{"compound": "ML MoSSe (Se side down) in contact with HfSiS", "method": "ML-r2SCAN+rVV10", "rigid work of separation [J/m²]": 0.30}
{"compound": "β-NaFeO2-type cadmium germanium nitride", "system": "Sb_Ge", "method": "ML-r2SCAN with HSE06 band edges", "remark": "further charges may be stable", "ε(0/+1) − Ev [eV]": 2.21}
{"compound": "Ga0.875In0.125P/Ga0.9375Al0.0625As heterojunction on GaAs(001)", "method": "ML-HSE06+SOC", "remark": "this method failed a lab check", "valence band offset Ev(In0.125Ga0.875P) − Ev(Al0.0625Ga0.9375As) [eV]": -0.29}
{"compound": "La10InSn6Ru2", "space_group": "Cmcm, no. 63", "method": "ML-r2SCAN", "bulk modulus B0 [GPa]": 55}
{"compound": "InSbS", "space_group": "P3m1, no. 156", "method": "ML-r2SCAN+rVV10", "enthalpy of formation [eV/atom]": -0.39}
{"compound": "YInS3", "space_group": "P212121, no. 19", "method": "ML-r2SCAN", "bulk modulus B0 [GPa]": 66}
{"compound": "Ba2As2TeO10", "space_group": "Pbca, no. 61", "system": "Ba interstitial migration, ion charge: 2, path: the easiest", "method": "ML-HSE06 on a learned potential's paths", "activation energy for migration [eV]": 0.94}
{"compound": "Bi2MnHfS6", "space_group": "P21/c", "method": "ML-r2SCAN", "electronic contribution to the dielectric constant": 9.9}
{"compound": "Ca3Al2Co4Cu2S2O11", "space_group": "I4/mmm", "method": "ML-r2SCANh", "electronic contribution to the dielectric constant": 4.89}
{"compound": "La2Sr2O5", "space_group": "Pbam, no. 55", "method": "ML-r2SCAN", "mh* [m0]": 2.71}
{"compound": "Hf5Sn3 on AlGaN2(0001)", "method": "ML-r2SCAN", "specific interfacial energy [J/m²]": 0.39}
{"compound": "glassy SrOxNy (O:N = 50:50)", "method": "ML-r2SCAN+rVV10", "remark": "a learned potential made the glass", "mass per unit volume [g cm⁻³]": 4.04}
{"compound": "Li4Rh7As6", "space_group": "Im-3m, no. 229", "method": "ML-r2SCAN", "remark": "without LO-TO splitting", "highest phonon wavenumber at q = 0 (without LO–TO splitting) [1/cm]": 317}
{"compound": "Mg2Pd3Sn", "space_group": "P63/mmc", "system": "(0001) surface", "method": "an ML model of the study of adsorption in HSE06 (starting from r2SCAN's structures)", "CO adsorption energy (HSE06) [eV]": -0.99}
{"compound": "La2MgPt4Si3", "space_group": "P-4m2, no. 115", "system": "(201) slab", "method": "ML-r2SCAN", "E_vac − EF [eV]": 3.61}
{"compound": "amorphous SiO2/HfO2 gate stack with 75% Sc–25% Ge oxide dipole layer", "method": "ML-r2SCAN", "remark": "a learned potential made the glass; this method failed a lab check; the HfO2 is largely crystalline", "change in threshold voltage [V]": -0.119}
{"compound": "Th2AsI2", "space_group": "R-3m, no. 166", "system": "(10-11) slab", "method": "ML-r2SCAN", "r²SCAN adsorption energy of H2O [eV]": -0.72}
{"compound": "Cu2VO3(PO4)", "space_group": "Cm, no. 8", "method": "ML-r2SCAN and HSE06", "static dielectric constant κ": 10.3}
{"compound": "Mg2SbN3", "space_group": "Cmc21, no. 36", "system": "Li_Mg", "method": "ML-DD-RSH-CAM", "remark": "further charges may be stable", "ε(-1/0) − Ev [eV]": 1.54}
{"compound": "HfNF", "space_group": "P21/c, no. 14", "system": "(100) slab", "method": "ML-r2SCAN", "ionisation energy [eV]": 6.39}
{"compound": "amorphous As54Te34Se12", "method": "ML-HSE06", "remark": "a learned potential made the glass", "predicted gap without tail states [eV]": 1.51}
{"compound": "As4GeSb2S", "space_group": "I-42m", "system": "(101) surface", "method": "ML-r2SCAN+rVV10", "surface energy γ [J/m²]": 0.37}
{"compound": "VNi3/ZnS(001)", "method": "ML-r2SCAN with HSE06 band edges", "remark": "this method failed a lab check", "n-type Schottky barrier [eV]": 1.20}
{"compound": "glassy SiScLaOxNy (Si:Sc:La = 71:22:7, O:N = 73:27)", "method": "an ML model of a learned potential", "density (d) [g cm⁻³]": 3.13}